Q: What does ML-r²SCAN give for Ac2O2Se (space group P-3m1) (temp. 300 K)?
A: The lattice thermal conductivity (k_L) is 10.2 W/(m·K).